- Sr₃Ge₂Zn₃ (Cmcm, no. 63): ML-r2SCAN ωp 2.20 eV
- chalcopyrite magnesium germanium arsenide, vacancy on the As sublattice (V_As): ML-DD-RSH-CAM (remark: further charges may be stable) (1+/0) donor level above the valence band 0.48 eV
- TiTe7Se8O32 (P1): ML-HSE06 estimated bandgap 4.11 eV
- AgCd gate electrode on hafnium silicate: ML-r2SCAN (remark: a learned potential made the glass; this method failed a lab check) gate electrode EWF 4.07 eV
- Th₅CdGe₄ (P-31m, no. 162), (2-1-12) surface: an ML model of the study of adsorption in HSE06 (starting from r2SCAN's structures) energy of adsorption of OH from the Heyd–Scuseria–Ernzerhof (HSE06) functional -2.02 eV
- SrNbRh2As2 (Pmn21): ML-HSE06 estimated bandgap 0.00 eV
- KU₂Se₆ (Immm, no. 71): ML-r2SCAN room-temperature resistivity 78 uOhm cm
- Sr2N2S (C2/c): ML-r2SCAN effective mass (holes) 2.69 mₑ